Learned estimates of DFT results for possibly hypothetical materials (not calculations):

1. a-AlSiTiOx (Al:Si:Ti = 49:38:13): ML-r2SCAN (remark: a learned potential made the glass) static dielectric constant 7.2
2. a-YAlLaHfOx (Y:Al:La:Hf = 37:35:22:6): ML-r2SCAN (remark: a learned potential made the glass) static dielectric constant 17
3. a-HfAlWLaOx (Hf:Al:W:La = 53:24:14:9): ML-r2SCAN (remark: a learned potential made the glass) static dielectric constant 16
4. a-GaNbWOx (Ga:Nb:W = 61:25:14): ML-r2SCAN (remark: a learned potential made the glass) static dielectric constant 12